{"compound": "cubic Y6Cu13Pt3Au2(110) slab", "space_group": "Fm-3m", "method": "ML-DFT-r2SCAN", "adsorption energy of O by r2SCAN [eV]": -2.67}
{"compound": "Zr3N4", "space_group": "I-43d", "method": "ML-r2SCAN+rVV10", "shear modulus [GPa]": 116}
{"compound": "ZnGa2SnN4", "space_group": "P-42m", "method": "ML-DFT-r2SCAN", "bulk modulus [GPa]": 174}
{"compound": "ScSn2/Si(111) contact", "method": "ML-r2SCAN with HSE06 band edges", "remark": "this method failed a lab check", "electron barrier [eV]": 0.22}
{"compound": "amorphous titanium silicon strontium oxynitride (Ti0.36Si0.36Sr0.28O1.147N0.382)", "method": "an ML model of a learned potential", "density [g/cm³]": 3.74}
{"compound": "triclinic BaCrS2F(001) slab", "space_group": "P-1", "system": "from the bulk band edges", "method": "ML-DFT-HSE06", "ionization energy [eV]": 4.94}
{"compound": "Rb2Tb5Cu7Te2S10", "space_group": "Cmcm", "method": "ML-DFT-r2SCAN", "shear modulus [GPa]": 31.3}
{"compound": "orthorhombic Mg2IrO4", "space_group": "Pna2_1", "system": "temperature: 300", "method": "ML-DFT-r2SCAN", "mean lattice thermal conductivity with one isotope of each element at 300 K by the Boltzmann equation in r2SCAN [W/(m K)]": 6.2}